FePd7Be8 [Pm-3m, No. 221] by ML-DFT-r2SCAN → bulk modulus 183 GPa
KSrHfWO6(211) [F-43m, No. 216] by ML-RPBE → E_ads of OOH (RPBE) 1.79 eV